(ZnO)$_{0.742}$(Al$_{2}$O$_{3}$)$_{0.258}$ glass was studied in ML-r2SCAN with HSE06's shift (remark: a learned potential made the glass; this method failed a lab check), where its n at 633 nm equals 1.825.
Within ML-r2SCAN with HSE06's shift, amorphous Ge36Al33Zr25Si6 oxide (remark: a learned potential made the glass; this method failed a lab check) is found to have a n at 633 nm of 1.821.
Within ML-r2SCAN with HSE06's shift, amorphous Sn66Ge20Si14 oxide (remark: a learned potential made the glass; this method failed a lab check) is found to have a n at 633 nm of 1.923.
Within ML-r2SCAN with HSE06's shift, (HfO$_{2}$)$_{0.658}$(Al$_{2}$O$_{3}$)$_{0.265}$(La$_{2}$O$_{3}$)$_{0.026}$(SiO$_{2}$)$_{0.052}$ glass (remark: a learned potential made the glass; this method failed a lab check) is found to have a n at 633 nm of 1.923.
(HfO$_{2}$)$_{0.729}$(Ta$_{2}$O$_{5}$)$_{0.176}$(ZnO)$_{0.094}$ glass was studied in ML-r2SCAN with HSE06's shift (remark: a learned potential made the glass; this method failed a lab check), where its n at 633 nm equals 2.106.
Within ML-r2SCAN with HSE06's shift, amorphous Mg-Al-In-O (cation ratio Mg:Al:In = 80:10:10) (remark: a learned potential made the glass; this method failed a lab check) is found to have a n at 633 nm of 1.753.
Si$_{0.94}$Al$_{0.06}$O$_{0.358}$N$_{1.075}$ glass was studied in ML-r2SCAN with HSE06's shift (remark: a learned potential made the glass; this method failed a lab check), where its n at 633 nm equals 1.919.
Within ML-r2SCAN with HSE06's shift, (In$_{2}$O$_{3}$)$_{0.348}$(TiO$_{2}$)$_{0.485}$(Al$_{2}$O$_{3}$)$_{0.167}$ glass (remark: a learned potential made the glass; this method failed a lab check) is found to have a n at 633 nm of 2.079.
SnO$_{2}$–In$_{2}$O$_{3}$–Ga$_{2}$O$_{3}$ glass (64.9 mol% SnO$_{2}$, 21.6 mol% In$_{2}$O$_{3}$, 13.5 mol% Ga$_{2}$O$_{3}$) was studied in ML-r2SCAN with HSE06's shift (remark: a learned potential made the glass; this method failed a lab check), where its n at 633 nm equals 2.064.
Within ML-r2SCAN with HSE06's shift, (ZnO)$_{0.779}$(MgO)$_{0.168}$(Ga$_{2}$O$_{3}$)$_{0.053}$ glass (remark: a learned potential made the glass; this method failed a lab check) is found to have a n at 633 nm of 1.978.
Within ML-r2SCAN with HSE06's shift, SrO–MgO glass (86 mol% SrO, 14 mol% MgO) (remark: a learned potential made the glass; this method failed a lab check) is found to have a n at 633 nm of 1.871.
(Al$_{2}$O$_{3}$)$_{0.55}$(B$_{2}$O$_{3}$)$_{0.117}$(SiO$_{2}$)$_{0.183}$(ZrO$_{2}$)$_{0.15}$ glass was studied in ML-r2SCAN with HSE06's shift (remark: a learned potential made the glass; this method failed a lab check), where its n at 633 nm equals 1.687.
Within ML-r2SCAN with HSE06's shift, La$_{0.67}$Hf$_{0.33}$O$_{1.013}$N$_{0.434}$ glass (remark: a learned potential made the glass; this method failed a lab check) is found to have a n at 633 nm of 2.282.
(WO$_{3}$)$_{0.65}$(SiO$_{2}$)$_{0.35}$ glass was studied in ML-r2SCAN with HSE06's shift (remark: a learned potential made the glass; this method failed a lab check), where its n at 633 nm equals 1.759.
amorphous Si45Sr40P15 oxide was studied in ML-r2SCAN with HSE06's shift (remark: a learned potential made the glass; this method failed a lab check), where its n at 633 nm equals 1.602.
Within ML-r2SCAN with HSE06's shift, (SiO$_{2}$)$_{0.775}$(B$_{2}$O$_{3}$)$_{0.156}$(TiO$_{2}$)$_{0.069}$ glass (remark: a learned potential made the glass; this method failed a lab check) is found to have a n at 633 nm of 1.491.
(Y$_{2}$O$_{3}$)$_{0.491}$(Nb$_{2}$O$_{5}$)$_{0.396}$(ZrO$_{2}$)$_{0.113}$ glass was studied in ML-r2SCAN with HSE06's shift (remark: a learned potential made the glass; this method failed a lab check), where its n at 633 nm equals 2.108.
Within ML-r2SCAN with HSE06's shift, Ti$_{0.78}$Al$_{0.22}$O$_{0.756}$N$_{0.756}$ glass (remark: a learned potential made the glass; this method failed a lab check) is found to have a n at 633 nm of 2.66.
Within ML-r2SCAN with HSE06's shift, Mg$_{0.55}$Al$_{0.27}$Ba$_{0.18}$O$_{0.465}$N$_{0.447}$ glass (remark: a learned potential made the glass; this method failed a lab check) is found to have a n at 633 nm of 2.018.
(ZnO)$_{0.446}$(HfO$_{2}$)$_{0.349}$(La$_{2}$O$_{3}$)$_{0.127}$(In$_{2}$O$_{3}$)$_{0.078}$ glass was studied in ML-r2SCAN with HSE06's shift (remark: a learned potential made the glass; this method failed a lab check), where its n at 633 nm equals 2.046.
Si$_{69}$N$_{27}$O$_{4}$ glass (at.%, density 2.788 g/cm³) was studied in ML-r2SCAN with HSE06's shift (remark: a learned potential made the glass; this method failed a lab check), where its n at 633 nm equals 3.42.
(PbO)$_{0.74}$(WO$_{3}$)$_{0.26}$ glass was studied in ML-r2SCAN with HSE06's shift (remark: a learned potential made the glass; this method failed a lab check), where its n at 633 nm equals 2.221.
Ca$_{0.45}$Sc$_{0.23}$Ta$_{0.22}$Zr$_{0.1}$O$_{1.41}$N$_{0.09}$ glass was studied in ML-r2SCAN with HSE06's shift (remark: a learned potential made the glass; this method failed a lab check), where its n at 633 nm equals 2.003.
(GeO$_{2}$)$_{0.545}$(Al$_{2}$O$_{3}$)$_{0.212}$(MgO)$_{0.242}$ glass was studied in ML-r2SCAN with HSE06's shift (remark: a learned potential made the glass; this method failed a lab check), where its n at 633 nm equals 1.717.
(ZrO$_{2}$)$_{0.571}$(La$_{2}$O$_{3}$)$_{0.257}$(Al$_{2}$O$_{3}$)$_{0.171}$ glass was studied in ML-r2SCAN with HSE06's shift (remark: a learned potential made the glass; this method failed a lab check), where its n at 633 nm equals 2.030.
Within ML-r2SCAN with HSE06's shift, (Ta$_{2}$O$_{5}$)$_{0.56}$(Al$_{2}$O$_{3}$)$_{0.44}$ glass (remark: a learned potential made the glass; this method failed a lab check) is found to have a n at 633 nm of 1.927.
amorphous S49Zr45Mg6 oxide was studied in ML-r2SCAN with HSE06's shift (remark: a learned potential made the glass; this method failed a lab check), where its n at 633 nm equals 1.809.
SnO$_{2}$–Ga$_{2}$O$_{3}$–In$_{2}$O$_{3}$ glass (71.8 mol% SnO$_{2}$, 16.7 mol% Ga$_{2}$O$_{3}$, 11.5 mol% In$_{2}$O$_{3}$) was studied in ML-r2SCAN with HSE06's shift (remark: a learned potential made the glass; this method failed a lab check), where its n at 633 nm equals 2.049.
Within ML-r2SCAN with HSE06's shift, ZnO–In$_{2}$O$_{3}$–Ga$_{2}$O$_{3}$ glass (63.9 mol% ZnO, 23.8 mol% In$_{2}$O$_{3}$, 12.2 mol% Ga$_{2}$O$_{3}$) (remark: a learned potential made the glass; this method failed a lab check) is found to have a n at 633 nm of 2.079.
Within ML-r2SCAN with HSE06's shift, (TiO$_{2}$)$_{0.592}$(Nb$_{2}$O$_{5}$)$_{0.282}$(La$_{2}$O$_{3}$)$_{0.127}$ glass (remark: a learned potential made the glass; this method failed a lab check) is found to have a n at 633 nm of 2.248.
Within ML-r2SCAN with HSE06's shift, (HfO$_{2}$)$_{0.464}$(Al$_{2}$O$_{3}$)$_{0.19}$(SiO$_{2}$)$_{0.345}$ glass (remark: a learned potential made the glass; this method failed a lab check) is found to have a n at 633 nm of 1.792.
amorphous Ga49Sn42Ca9 oxide was studied in ML-r2SCAN with HSE06's shift (remark: a learned potential made the glass; this method failed a lab check), where its n at 633 nm equals 1.970.